Predictions of a model fitted to DFT (not first-principles results):

| crystal | symmetry | theory | result |
|---|---|---|---|
| Sc2Co2Ga | P4/mbm, no. 127 | ML-r²SCAN | intraband plasma frequency 2.74 eV |
| Y6Be4B3Pd18Ru | Fm-3m, no. 225 | ML-r²SCAN | intraband plasma frequency 2.65 eV |
| CaMgPt | P-62m, no. 189 | ML-r²SCAN | intraband plasma frequency 3.94 eV |
| BaIrGe3 | Cmmm, no. 65 | ML-r²SCAN | intraband plasma frequency 3.59 eV |
| Sc4CoCuNi9Pd | C2, no. 5 | ML-r²SCAN | intraband plasma frequency 2.54 eV |
| SbAu3Zn4 | R-3m, no. 166 | ML-r²SCAN | intraband plasma frequency 6.55 eV |
| Ti3Ni3Pd | P6_3/m, no. 176 | ML-r²SCAN | intraband plasma frequency 2.38 eV |
| La6Cu5Au | Cmmm, no. 65 | ML-r²SCAN | intraband plasma frequency 4.41 eV |
| La2Ga5Ag2Pd16Pt | P2/m, no. 10 | ML-r²SCAN | intraband plasma frequency 3.34 eV |
| MnNiSeS2 | Immm, no. 71 | ML-r²SCAN | intraband plasma frequency 2.24 eV |
| InTe3 | C2/m, no. 12 | ML-r²SCAN | intraband plasma frequency 5.71 eV |
| Nb3Fe4B7 | Cmcm, no. 63 | ML-r²SCAN | intraband plasma frequency 2.38 eV |
| RuPt2Au2 | R-3m | ML-r²SCAN | intraband plasma frequency 6.00 eV |
| Co5Si | Amm2, no. 38 | ML-r²SCAN | intraband plasma frequency 4.98 eV |
| Sc4SiSb | P2_1/m, no. 11 | ML-r²SCAN | intraband plasma frequency 1.70 eV |
| NaNi4S5 | I4/m | ML-r²SCAN+rVV10, from the Fermi surface | ⟨ω_p⟩ 1.82 eV |
| MnRh6Pd | P4/mmm, no. 123 | ML-r²SCAN | intraband plasma frequency 4.90 eV |
| HoAlB4 | Immm, no. 71 | ML-r²SCAN | intraband plasma frequency 4.96 eV |
| Sc4Al6GaRu4 | P4/mbm, no. 127 | ML-r²SCAN | intraband plasma frequency 2.88 eV |
| CeY2Se3 | Immm, no. 71 | ML-r²SCAN+rVV10 | intraband plasma frequency 4.54 eV |
| PdAgSn2 | P-3m1, no. 164 | ML-r²SCAN | intraband plasma frequency 6.95 eV |
| Sc3Ti2NbN6 | C2/m, no. 12 | ML-r²SCAN | intraband plasma frequency 5.09 eV |
| YIrP | I4_1md, no. 109 | ML-r²SCAN | intraband plasma frequency 3.86 eV |
| Zr2BeAs | Amm2, no. 38 | ML-r²SCAN | intraband plasma frequency 3.64 eV |